Estimates for ideal, clean interfaces

1. Pbcn W2C(101) on R-3m RbDyO2(0001): ML-predicted r2SCAN+rVV10 (remark: this method failed a lab check: work of separation) work of separation 0.56 J/m²
2. SrNb₄O₆ (001) on an orthorhombic CsPbBr₃ (010) substrate: ML-predicted r2SCAN+rVV10 (remark: this method failed a lab check: work of separation) work of separation 0.96 J/m²
3. PaIr₃ (100) on a monoclinic Al₂O₃ (100) substrate: ML-predicted r2SCAN+rVV10 (remark: this method failed a lab check: work of separation) work of separation 0.97 J/m²
4. LaZn₅ (101̄0) on a Sr₂ZnN₂ (110) substrate: ML-predicted r2SCAN+rVV10 (remark: this method failed a lab check: work of separation) work of separation 1.52 J/m²
5. P63/mmc Tm(0001) on P4/mmm CoPt(100): ML-predicted r2SCAN+rVV10 work of separation 4.87 J/m²
6. V₃Sb (100) on a PtTe₂ (0001) substrate: ML-predicted r2SCAN+rVV10 work of separation 1.98 J/m²
7. Nb₅Te₄ (110) on a wurtzite CuI (112̄0) substrate: ML-predicted r2SCAN+rVV10 (remark: this method failed a lab check: work of separation) work of separation 0.3 J/m²
8. I4/mcm Ni2B(110) on Cmce KO(111): ML-predicted r2SCAN+rVV10 (remark: this method failed a lab check: work of separation) work of separation 0.65 J/m²